Estimates, from a fitted model

For each compound: ML-estimated indentation hardness [GPa]; ML-estimated formation enthalpy [eV atom⁻¹]; ML-estimated bulk modulus K [GPa]; ML-estimated melting point [kelvins]; ML-estimated Debye temperature [K]
TiSn 4.84 -0.43 101 1579 321
CsTi3Hf3TaTe15 1.80 -0.83 26.5 1391 159
Er2CuGe2 4.52 -0.78 96 1720 317
Dy2Zr2O7 12.5 -3.83 169 2547 517
TlCo 2.53 0.23 84 1104 204
V0.99Re0.01 1.67 -0.05 160 2170 385
Co0.37Mn0.63Fe2O4 8.0 -1.75 169 1667 511
Yb6Hf6Cd2O23 11.9 -3.55 170 2319 413
HfZrN 10.1 -1.42 177 2559 367
Ti0.7W0.3C 34.7 -0.77 288 3102 779
Co3P2O6 6.6 -1.82 97 1369 453
Bi2AsO5 3.17 -1.37 62 1189 263
CaTaTiMoW 4.55 0.00 115 1731 255
Tl1.6Sb0.4O3 4.50 -1.07 117 1218 258
Ti3N 8.6 -1.05 165 2166 497
Nd3Y5S12 3.42 -2.38 79 1878 310
Mn5CoSi2 8.8 -0.34 140 1552 504
V8P7 8.8 -0.85 143 1955 592
Re4Co 9.1 -0.07 343 2518 393
K0.05Tl8.95TbTe6 1.08 -0.48 28.9 954 120
Nd2CO (No. 194) 8.0 -1.91 117 2338 342
Ta0.9Re0.1 4.19 -0.10 216 2966 274
Ba3Se4 1.68 -1.98 35.7 1480 181
DyAgCd2S4 1.57 -1.11 61 1350 215
Mn2.064V0.086Pd5B2 5.6 -0.38 167 1393 284
Cs4Al4Si19 5.7 -0.10 62 1168 381
GdNi4.6B0.4 6.0 -0.34 156 1651 374
Ag1.99Cu0.01Hg0.85Fe0.15GeS4 1.71 -0.32 57 1051 206
Ca5Dy5Al12Fe4Si6 6.6 -0.55 84 1525 415
HfNiSi 9.6 -0.90 182 2106 437
In2Sb2Se2As3 1.85 -0.26 32.4 886 186
CuInSnS4 2.98 -0.60 66 1119 272